ML-r2SCAN+rVV10 gives a-SiO2–ZrO2–HfO2 (68 mol% SiO2, 22 mol% ZrO2, 10 mol% HfO2) (remark: a learned potential made the glass) a mass per unit volume of 3.43 g/cc. ML-r2SCAN+rVV10 gives amorphous Hf73Ge21Al6 oxide (remark: a learned potential made the glass) a mass per unit volume of 8.08 g/cc. ML-r2SCAN+rVV10 predicts that a-(ZnO)0.45(HfO2)0.3(MgO)0.25 (remark: a learned potential made the glass) has a mass per unit volume of 6.53 g/cc. ML-r2SCAN+rVV10 predicts that a-(Bi2O3)0.522(Nb2O5)0.248(ZrO2)0.23 (remark: a learned potential made the glass) has a mass per unit volume of 7.10 g/cc. ML-r2SCAN+rVV10 predicts that a-(SrO)0.625(La2O3)0.25(ZrO2)0.125 (remark: a learned potential made the glass) has a mass per unit volume of 5.22 g/cc. ML-r²SCAN predicts that amorphous W38Al25Ni21Mo16 (remark: a learned potential made the glass) has a mass per unit volume of 11.92 g/cc. ML-r2SCAN+rVV10 predicts that a-Ta21Sb5Te21S53 (at.%) (remark: a learned potential made the glass) has a mass per unit volume of 5.62 g/cc. ML-r2SCAN+rVV10 predicts that a-(SiO2)0.86(CaO)0.14 (remark: a learned potential made the glass) has a mass per unit volume of 2.38 g/cc. ML-r2SCAN+rVV10 gives a-Ge10Si33Te57 (at.%) (remark: a learned potential made the glass) a mass per unit volume of 4.39 g/cc. ML-r2SCAN+rVV10 predicts that a-(Al2O3)0.527(SiO2)0.473 (remark: a learned potential made the glass) has a mass per unit volume of 2.86 g/cc. ML-r2SCAN+rVV10 gives amorphous Si97Mo3 oxynitride with 40% N (remark: a learned potential made the glass) a mass per unit volume of 2.74 g/cc. ML-r²SCAN predicts that Zr58Ni23Ti12Co7 metallic glass (at.%) (remark: a learned potential made the glass) has a mass per unit volume of 6.88 g/cc.